Machine-learning estimates, not calculations

ML-HSE06 hybrid DFT run on monoclinic hafnium oxide (P21/c, #14), substitutional I on the O site complexed with substitutional Si on the O site finished: binding energy of the complex ((I_O-Si_O)^-1 from I_O^+1 + Si_O^-2, positive means attraction) = 1.33 eV